A machine-learned model estimated all of the following values to approximate the stated functional; they are not calculations or measurements. Some random noise has been added.

Question: For the ZrC (rock salt)/Ge(110) heterointerface hosting substitutional In on the Ge site (remark: an idealized interface), what is the interfacial segregation energy (energy at the preferred interface site, taking the semiconductor interior as zero) in estimated r²SCAN? Answer: -0.83 eV.
In estimated r²SCAN, the interface segregation energy (referenced to the dopant inside the semiconductor, negative if the best interface site attracts it) associated with NbPd3 (relaxed from COD 1538101) on Ge(001) with an extra Cu atom between lattice sites at the interface (remark: an idealized interface) is -1.5 eV.
Going by estimated r²SCAN, the interfacial dopant segregation energy for one In atom in place of a host Ge atom at the plane of contact between VB (relaxed from COD 2107291) and Ge(001) (remark: an idealized interface) should be -0.70 eV.
If you need the dopant segregation energy (best interface site relative to the semiconductor interior, negative if the interface is preferred) for the P-on-Si substitution in the interfacial region of NbCrN/Si(001) (remark: an idealized interface), estimated r²SCAN gives about -1.1 eV.
